Machine-learning estimates for known or invented materials

Within ML-r2SCAN, N1 Ru3 (space group C2221) is found to have a reflectance at a wavelength of 550 nm of 66.8 %.
Within ML-r2SCAN, RuZn3 (space group I4/mmm) is found to have a ρλ product along the best axis of 21.2 ×10⁻¹⁶ Ω m².
Ag1 In1 Sr2 (space group P21/m) was studied in ML-r2SCAN, where its C11 equals 38 GPa.
Within ML-PBEsol, Hf1 Mn1 Ru4 Sc2 (space group P4/mmm) is found to have a Young's modulus of 222 GPa.